Estimates for ideal, clean interfaces

| formula | theory | work of separation per unit area [J/m^2] |
|---|---|---|
| W5Si3(110) with a NbPd3(112) overlayer | surrogate r2SCAN+rVV10 | 4.2 |